Estimates, from a fitted model

# ML-estimated volume per atom V₀ [Å³]; ML-estimated point of fusion [K]; ML-estimated highest phonon frequency [cm-1]; ML-estimated bulk modulus [GPa]
HoCoBr14 = 34 430 316 10.5
Ga0.1In0.9As [F-43m] = 27 1100 238 60
Y3IrO7 = 12.7 2000 740 158
MgTa2Te6 = 28 1300 254 32.5
YPd = 22 1700 128 92
CdEr2O4 = 14.5 2100 605 140
Cs4Fe0.2Hg0.8HSe4O0.5 = 35 770 927 15.1
SnS0.49Se0.51 = 25 1100 252 36.6
KFe2Mo3O12 = 15.8 1300 953 40.6
GaVH4O6 [Pbca] = 9.8 680 2852 41.4
Si20Rh8O19 = 13.1 1500 814 133
DyAlMn = 20 1400 302 73
SiHg = 21 660 347 49.7
NaFe(CO3)2 = 10.6 1000 1498 68
BaNd2Si3O10 = 13.8 1800 1028 95
SrLa6OsI9.6F2.4 = 37 1200 279 21.4
KSnC3S3N3 = 21 520 1959 10.9
CoPbSe2S6 = 23 710 454 27.7
LaSn2Ru3 = 19.5 1800 253 137
K2NaIn3C6N6 = 19.3 770 2061 28.4
Cs8Co3Ag4I18 = 41 750 175 13.1
Gd3CrO6 [R-3] = 13.5 2500 664 155
K2TaO2F3 = 16.3 1100 867 36.5
Ba11Fe4Te2O11 = 23 1700 528 60